Estimates from a network trained on simulations for materials that may not exist:

Calculations on As on Se's site in ZrSe3 in P21/m (in the growth that favours it most) with ML-r2SCAN+rVV10 with HSE06 band edges (remark: further charges may be stable) yield a formation energy ΔE$_f$ with the Fermi level at the center of the bandgap of 1.2 eV.
With ML-r2SCAN+rVV10 with HSE06 band edges, we obtain for the Pt$_2$Si (112)/c-BN (110) interface (remark: this method failed a lab check) an E$_c$ − E$_F$ at the interface of 3.1 eV.